# Neural-network predictions for possibly hypothetical materials (not simulated directly)

ML-DFT (r2SCAN) predicts that IrSbY [Pnma, #62] has a daylight through a 10 nm film of 35 %.
ML-DFT (r2SCAN) predicts that Al₄TaY [F4̄3m, #216] has a daylight through a 10 nm film of 14 %.
ML-DFT (r2SCAN) predicts that Mn₉NbTa₂ [P3m1, #156] has a daylight through a 10 nm film of 17 %.
ML-r2SCAN+rVV10 predicts that Sb₃Sc [C2/m, #12] has a daylight through a 10 nm film of 15 %.
ML-DFT (r2SCAN) predicts that Ir₂MgZr [Fm3̄m, #225] has a daylight through a 10 nm film of 35 %.
ML-DFT (r2SCAN) predicts that Co₂Ni₁₁P₉Sr₃ [I4̄m2, #119] has a daylight through a 10 nm film of 37 %.
ML-DFT (r2SCAN) gives Nb2Fe3 [I4/mmm] a daylight through a 10 nm film of 18 %.
ML-DFT (r2SCAN) predicts that Ca9Mg3ZnIn11 [P63mc] has a daylight through a 10 nm film of 22 %.
ML-DFT (r2SCAN) predicts that AlAu₂La [Pnma, #62] has a daylight through a 10 nm film of 26 %.
ML-r2SCAN+rVV10 predicts that Ge₃Se₄TeY₈ [R3̄m, #166] has a daylight through a 10 nm film of 45 %.
ML-DFT (r2SCAN) gives Pd₃SiSr [P4/nmm, #129] a daylight through a 10 nm film of 27 %.
ML-DFT (r2SCAN) gives Al₁₀Au₅Cu₁₈Ga₃ [Cmcm, #63] a daylight through a 10 nm film of 23 %.